Machine-learning estimates for real and hypothetical materials (not calculations):

Task: estimate the ML-r2SCAN+rVV10 result for a neutral S monovacancy in Ba$_{18}$Ti$_{3}$C$_{2}$Se$_{15}$S (R3m) (in the sulfur-rich limit).
Answer: energy of formation 5.3 eV

Q: What does ML-DFT (r2SCAN) give for a neutral O monovacancy in BVO$_{4}$ (Pnc2) (in the oxygen-rich limit)?
A: The energy of formation is 2.6 eV.

Q: What does ML-DFT (r2SCAN) give for a neutral La vacancy in Sr2La4Ta2Cu3Mo (P-3) (La-rich)?
A: The energy of formation is 1.9 eV.

Task: estimate the ML-DFT (r2SCAN) result for a neutral Co monovacancy in Heusler Co$_{2}$FeSi (in the cobalt-rich limit).
Answer: energy of formation 1.0 eV

Q: What does ML-DFT (r2SCAN) give for a neutral Se vacancy defect in monoclinic Li3ErSe3 (P21/m, monoclinic) (Se-rich regime)?
A: The energy of formation is 4.7 eV.

Task: estimate the ML-DFT (r2SCAN) result for a neutral Ti monovacancy in Ti$_{6}$Po$_{4}$P$_{3}$Se$_{2}$ (P-1) (in the titanium-rich limit).
Answer: energy of formation 2.7 eV

Task: estimate the ML-DFT (r2SCAN) result for a neutral C monovacancy in ZrNiSiC (P4/nmm) (in the carbon-rich limit).
Answer: energy of formation 0.9 eV

Q: What does ML-DFT (r2SCAN) give for a neutral O vacancy in Ba2CaGaO6 (P21/c) (O-rich)?
A: The energy of formation is -0.5 eV.

Task: estimate the ML-DFT (r2SCAN) result for a neutral Fe monovacancy in FeRh$_{3}$Al$_{4}$ (P4/mmm) (in the iron-rich limit).
Answer: energy of formation 0.5 eV

Task: estimate the ML-r2SCAN+rVV10 result for a neutral Ca vacancy in Ag2CaSiSe4 (I-42m) (Ca-rich).
Answer: energy of formation 4.4 eV

Q: What does ML-DFT (r2SCAN) give for a neutral Ir monovacancy in CoIr$_{3}$ (P-6m2) (in the iridium-rich limit)?
A: The energy of formation is 1.4 eV.

Task: estimate the ML-r2SCAN+rVV10 result for a neutral Be vacancy in Mg3BeS4 (P-43m) (Be-rich).
Answer: energy of formation 5.5 eV

Q: What does ML-DFT (r2SCAN) give for a neutral O monovacancy in La$_{13}$Nd$_{3}$V$_{8}$Ta$_{8}$O$_{48}$ (I-4) (in the oxygen-rich limit)?
A: The energy of formation is 6.0 eV.

Q: What does ML-DFT (r2SCAN) give for a neutral O vacancy in Sr2Zr3O8 (C2/m) (O-rich)?
A: The energy of formation is 6.9 eV.

Task: estimate the ML-DFT (r2SCAN) result for a neutral Si monovacancy in Hf$_{3}$MnAl$_{3}$Si$_{2}$ (P-62m) (in the silicon-rich limit).
Answer: energy of formation 2.3 eV

Q: What does ML-DFT (r2SCAN) give for a neutral S monovacancy in Er$_{4}$AlS$_{2}$ (Cmcm) (in the sulfur-rich limit)?
A: The energy of formation is 4.9 eV.

Q: What does ML-DFT (r2SCAN) give for a neutral O monovacancy in MgCoO$_{3}$ (R-3) (in the oxygen-rich limit)?
A: The energy of formation is 2.7 eV.

Task: estimate the ML-DFT (r2SCAN) result for a neutral O monovacancy in YHf$_{2}$O$_{3}$ (P-3m1) (in the oxygen-rich limit).
Answer: energy of formation 5.9 eV

Task: estimate the ML-DFT (r2SCAN) result for a neutral N vacancy in LiN (P63/mmc) (N-rich).
Answer: energy of formation 1.9 eV

Q: What does ML-DFT (r2SCAN) give for a neutral In monovacancy in InCr$_{5}$Se$_{8}$ (C2/m) (in the indium-rich limit)?
A: The energy of formation is 0.6 eV.

Task: estimate the ML-r2SCAN+rVV10 result for a neutral Ag monovacancy in BaYAgSe$_{3}$ (Cmcm) (in the silver-rich limit).
Answer: energy of formation 0.8 eV

Task: estimate the ML-DFT (r2SCAN) result for a neutral Mo vacancy in Te2MoO6 (Pca21) (Mo-rich).
Answer: energy of formation 7.1 eV

Task: estimate the ML-r2SCAN+U result for a neutral Mn monovacancy in NiMn$_{2}$O$_{4}$ (I4$_{1}$/amd) (in the manganese-rich limit).
Answer: energy of formation 5.3 eV

Q: What does ML-r2SCAN+U give for a neutral O monovacancy in ZnCuAs$_{2}$O$_{7}$ (P2$_{1}$/c) (in the oxygen-rich limit)?
A: The energy of formation is 2.1 eV.